Q: What does ML-r²SCAN+U shifted to the HSE06 gap give for MgZn2F6 (P-31m)?
A: The refractive index at 589 nm is 1.48.

Task: estimate the ML-r²SCAN+rVV10 shifted to the HSE06 gap result for AtBr3Cs2 (Ibam, No. 72).
Answer: refractive index at 589 nm 1.95

Q: What does ML-r²SCAN shifted to the HSE06 gap give for Ca3P6Sc2U (C2/m, No. 12)?
A: The refractive index at 589 nm is 4.19.

Q: What does ML-r²SCAN+U shifted to the HSE06 gap give for Mo2O12Y7 (C2/c, No. 15)?
A: The refractive index at 589 nm is 2.38.

Q: What does ML-r²SCAN shifted to the HSE06 gap give for CrGe2 (P6222, No. 180)?
A: The refractive index at 589 nm is 5.55.

Q: What does ML-r²SCAN+U shifted to the HSE06 gap give for Tl3Zn2CoF9 (R-3m)?
A: The refractive index at 589 nm is 1.83.

Q: What does ML-r²SCAN+U shifted to the HSE06 gap give for Sn2CdF6 (P42/mnm)?
A: The refractive index at 589 nm is 1.77.

Task: estimate the ML-r²SCAN shifted to the HSE06 gap+SOC result for Bi2Br2O11Sc2Sr4Te (P4bm, No. 100).
Answer: refractive index at 589 nm 2.25

Q: What does ML-r²SCAN shifted to the HSE06 gap give for H6K2NaRh (P-3m1, No. 164)?
A: The refractive index at 589 nm is 1.74.

Q: What does ML-r²SCAN+U shifted to the HSE06 gap give for F4RuV (Pmn21, No. 31)?
A: The refractive index at 589 nm is 2.18.

Task: estimate the ML-r²SCAN shifted to the HSE06 gap result for FeLi5O4 (P2/m, No. 10).
Answer: refractive index at 589 nm 1.81

Q: What does ML-r²SCAN+rVV10 shifted to the HSE06 gap give for CrK3Se6Y2 (C2/m, No. 12)?
A: The refractive index at 589 nm is 2.61.

Task: estimate the ML-r²SCAN shifted to the HSE06 gap result for BeF6FrGd (P21/m, No. 11).
Answer: refractive index at 589 nm 1.48

Task: estimate the ML-r²SCAN+rVV10 shifted to the HSE06 gap result for Cs8H3Br4F (R-3m).
Answer: refractive index at 589 nm 1.67

Q: What does ML-r²SCAN+rVV10 shifted to the HSE06 gap give for Br6KTlZn (P312, No. 149)?
A: The refractive index at 589 nm is 2.09.

Q: What does ML-r²SCAN+rVV10 shifted to the HSE06 gap give for AgBr18K3Li2Os3 (Cm, No. 8)?
A: The refractive index at 589 nm is 2.27.